A fitted model's guesses for possibly hypothetical materials:

Task: estimate the ML-r2SCAN with HSE06 band edges result for the point defect Mg_Sc in ScNbO₄ (space group Pnc2) (remark: further charges may be stable).
Answer: (0/−) charge transition level above the VBM 1.01 eV

Q: What does ML-DFT (r2SCAN) give for NiAs₂ (space group C2/c)?
A: The electronic dielectric constant is 24.1.

Task: estimate the ML-DFT (r2SCAN) result for La₃₆Mo₅SeO₇₂ (space group P-1).
Answer: conduction-band effective mass 11.7 mₑ

Q: What does ML-DFT (r2SCAN) give for the (100) face of Hf₈Nb₃VSi₆Ge₂ (space group Pnma)?
A: The WF is 4.11 eV.

Task: estimate the ML-DFT (r2SCAN) result for Pb₂SiO₄ (space group Fddd).
Answer: ion-clamped dielectric constant (r²SCAN) 4.32

Task: estimate the ML-r2SCAN+rVV10 result for Ga (010)/RuO₂ (101) (rutile type) (remark: this method failed a lab check).
Answer: W_sep 2.18 J m⁻²

Task: estimate the ML-r2SCAN+rVV10, quasi-harmonic to first order result for YNbCo₂Sb₂ (space group P-4m2).
Answer: average linear CTE at 300 K (r2SCAN) 7.7 ppm/°C

Task: estimate the ML-DFT (r2SCAN) result for Pb(SeO3)2 (space group Cmce).
Answer: E_f -0.86 eV atom⁻¹

Task: estimate the ML-DFT (r2SCAN) result for non-crystalline 78.6Al₂O₃–21.4BaO (mol%) (remark: a learned potential made the glass).
Answer: dielectric constant κ (static) 9.1

Task: estimate the ML-r2SCAN+rVV10 result for K2Mg2BiSb (space group P4mm).
Answer: m_h* 0.56 mₑ

Task: estimate the ML-DFT (r2SCAN) result for MoRuB8 (space group Pmma).
Answer: plasma frequency 3.18 eV

Task: estimate the ML-DFT (r2SCAN) result for non-crystalline P₅₆B₂₇Fe₁₇ (remark: a learned potential made the glass; the modulus is about 15% above a fully relaxed glass's).
Answer: modulus of elasticity 125 GPa

Task: estimate the ML-r2SCAN+rVV10 with HSE06 band edges result for Tl (0001)/KTaO₃ (110) (cubic perovskite type).
Answer: n-type SBH -0.53 eV

Task: estimate the ML-DFT (r2SCAN) result for the (111) face of Ra₅ScO₆ (space group C2/m).
Answer: WF 2.30 eV

Task: estimate the ML-r2SCAN with HSE06 band edges result for AlSb (001) covered by Hf₃Rh₅ (remark: this method failed a lab check).
Answer: n-type SBH 1.01 eV

Q: What does ML-DFT (r2SCAN) give for melt-quenched amorphous Si0.54Sc0.22Ca0.18Bi0.06O1.29N0.26 (remark: a learned potential made the glass)?
A: The dielectric constant κ (static) is 10.3.